Output of a DFT surrogate for known or invented materials.

Compound	Space group	Functional	Remark	Result
a-Mg24Si16.3La5O35.5N19.1	-	ML-r2SCAN meta-GGA	a learned potential made the glass	energy of formation -2.33 eV atom⁻¹
hexagonal MnAu3In2	P6/mmm	ML-r2SCAN meta-GGA	-	modulus of rigidity 28.0 GPa
film of orthorhombic perovskite GdGaO3(110) on rhombohedral RbLaSe2(10-11)	-	ML-r2SCAN+rVV10 with HSE06 band edges	4f levels left out	valence-band offset (GdGaO3 minus RbLaSe2) -2.20 eV
cubic RbAu	Pm-3m	ML-r2SCAN meta-GGA	-	heat of formation -0.29 eV atom⁻¹